Calculated results with some random noise added

[approximate HSE06 hybrid DFT] 4H-silicon carbide, defect pair of a carbon vacancy defect and arsenic at the silicon position: binding energy of the complex for As_Si^+ + Vac_C^- → (As_Si-Vac_C)^0 (positive means attraction) = 2.43 eV
[approximate HSE06 hybrid DFT] baddeleyite-type hafnium oxide, defect pair of niobium at the hafnium position and indium at the hafnium position: binding energy of the complex for E_F = E_v + E_g/2 (positive means attraction) = 0.61 eV
[approximate HSE06 hybrid DFT] monoclinic ZrO2 (space group P21/c), C on O's site next to Ga on Zr's site (remark: the host may rearrange around C_O–Ga_Zr(+5); C_O–Ga_Zr(+5) may not be converged; C_O(+6) may not be converged; the host may rearrange around Ga_Zr(+2)): binding energy of the complex for Fermi level at the host's own trapped hole's level (positive means attraction) = 1.73 eV